Values estimated by a neural network for real and hypothetical materials.

Q: What does ML-DFT-r2SCAN give for a dilute Sr solute in Zr in P63/mmc?
A: The enthalpy of solution from the pure element is 1.94 eV.